Estimated by a model fitted to DFT

HfZrO4 (Pc), Li on Hf's site next to interstitial Cu, an ordered alloy; surrogate HSE06; binding energy (positive if they attract) (between neutral defects): 6.74 eV
4H-SiC (P6_3mc), Be-F pair (Be_C–F_i); ML-HSE06; binding energy (positive if they attract) (Be_C(0) + F_i(-1) → Be_C–F_i(-1)): 2.43 eV
monoclinic HfO2 (P2_1/c), F-Fe pair (F_O–Fe_Hf); ML-HSE06; binding energy (positive if they attract) (F_O(+1) + Fe_Hf(+1) → F_O–Fe_Hf(+2)): -0.17 eV
monoclinic Ga2O3, Li-O pair (Li_Ga–O_i); estimated HSE06; binding energy (positive if they attract) (Li_Ga(-1) + O_i(+1) → Li_Ga–O_i(0)): 1.99 eV
hafnon (HfSiO4), B-Sn pair (B_Hf–Sn_Hf); ML-estimated HSE06; binding energy (positive if they attract) (B_Hf(-1) + Sn_Hf(-2) → B_Hf–Sn_Hf(-3)): 0.25 eV
wurtzite GaN (P6_3mc), B-Mo pair (B_Ga–Mo_Ga); estimated HSE06; binding energy (positive if they attract) (B_Ga(0) + Mo_Ga(+2) → B_Ga–Mo_Ga(+2)): 0.25 eV
monoclinic ZrO2 (P21/c), Ba on Zr's site next to interstitial Cl; ML-HSE06; binding energy (positive if they attract) (Fermi level at the conduction band's bottom): 0.37 eV
InGaZnO4 (P2/m), Mn-S pair (Mn_Zn–S_O), compositionally ordered alloy; ML-HSE06; binding energy (positive if they attract) (Mn_Zn(+2) + S_O(+2) → Mn_Zn–S_O(+4)): -0.2 eV
zincblende GaSb, Fe-Ge pair (Fe_Ga–Ge_Ga); surrogate HSE06; binding energy (positive if they attract) (Fermi level at mid-gap): 0.23 eV
alpha-Al2O3 (R-3c), I-Mo pair (I_O–Mo_Al); ML-HSE06; binding energy (positive if they attract) (I_O(+1) + Mo_Al(+3) → I_O–Mo_Al(+4)): -0.8 eV
zinc-blende GaAs (F-43m), Ta on Ga's site next to interstitial Li; surrogate HSE06; binding energy (positive if they attract) (Ta_Ga(+2) + Li_i(+1) → Ta_Ga–Li_i(+3)): -0.57 eV
hexagonal La2O3 (P-3m1), B-Sc pair (B_La–Sc_La); ML-predicted HSE06; binding energy (positive if they attract) (B_La(+1) + Sc_La(+1) → B_La–Sc_La(+2)): 0.46 eV
ZrSiO4 (I4_1/amd), F-Sn pair (F_O–Sn_Si); surrogate HSE06; binding energy (positive if they attract) (between neutral defects): 1.27 eV
wurtzite AlN, C-Ga pair (C_Al–Ga_N); ML-predicted HSE06; binding energy (positive if they attract) (C_Al(+1) + Ga_N(0) → C_Al–Ga_N(+1)): 2.85 eV
cubic diamond (C), Cr-K pair (Cr_i–K_i); surrogate HSE06; binding energy (positive if they attract) (Cr_i(0) + K_i(+1) → Cr_i–K_i(+1)): 1.21 eV
alpha-Ge, Bi-N pair (Bi_Ge–N_Ge); ML-estimated HSE06; binding energy (positive if they attract) (Bi_Ge(+1) + N_Ge(-1) → Bi_Ge–N_Ge(0)): 1.32 eV
wurtzite ZnO, vacancy-F pair (V_Zn–F_i); ML-predicted HSE06; binding energy (positive if they attract) (v_Zn(0) + F_i(-1) → v_Zn–F_i(-1)): 1.76 eV
α-SnO (P4/nmm), In-Te pair (In_Sn–Te_O); ML-estimated HSE06; binding energy (positive if they attract) (Fermi level at mid-gap): 0.08 eV
CuAu-I ordered InGaAs2, Ag-S pair (Ag_Ga–S_As), compositionally ordered alloy; estimated HSE06; binding energy (positive if they attract) (Ag_Ga(-1) + S_As(+1) → Ag_Ga–S_As(0)): 0.72 eV
diamond cubic Si, defect pair of a substitutional Ag impurity and a vanadium interstitial defect; ML-HSE06; binding energy (positive if they attract) (Ag_Si(0) + vanadium_i(+1) → Ag_Si–vanadium_i(+1)): 1.37 eV
alpha-quartz SiO2, Be-Li pair (Be_i–Li_i); ML-estimated HSE06; binding energy (positive if they attract) (between neutral defects): 0.65 eV
ceria (CeO2) (Fm-3m), Sc on Ce's site next to Ti on Ce's site; ML-predicted HSE06; binding energy (positive if they attract) (between neutral defects): 0.51 eV
zinc-blende SiGe (F-43m), O on Ge's site next to interstitial H, an ordered alloy; ML-predicted HSE06; binding energy (positive if they attract) (between neutral defects): 2.09 eV
cubic Sc2O3, As-C pair (As_Sc–C_O); ML-HSE06; binding energy (positive if they attract) (Fermi level at mid-gap): 3.32 eV